Estimates from a network trained on simulations for real and hypothetical materials (not simulated directly)

Calculations on BiScSe3 in P21/m with ML-r²SCAN+SOC yield a spin-orbit-induced spin splitting in the conduction band of 0.0 meV.
With ML-r2SCAN, we obtain for MgMoO4 in C2/c a largest frequency gap in the phonon band structure of 85 cm^-1.
With ML-r²SCAN+U and HSE06, we obtain for SrZnF<sub>4</sub> in #36 a highest figure of merit for piezoelectric energy harvesting of 11.88 GPa.
With ML-r²SCAN+rVV10 shifted to the HSE06 gap, we obtain for Rb<sub>2</sub>AgLaCl<sub>6</sub> in #2 an ideal solar cell efficiency for a 0.5 μm thick absorber with direct absorption only of 0.0 %.